magnesium oxide (No. 186), O interstitial by ML-DFT-HSE06 (remark: further charges may be stable) → transition level above valence band (+1/0) 0.53 eV
NbLi4KO5 (No. 2), substitutional Cl on the O site by ML-DFT-HSE06 (remark: further charges may be stable) → transition level above valence band (+1/0) 4.17 eV